A fitted model's guesses for possibly hypothetical materials (not simulated directly).

[ML-r2SCAN+U] WInO4(001) [P2_1/c]: surface energy = 0.97 J/m²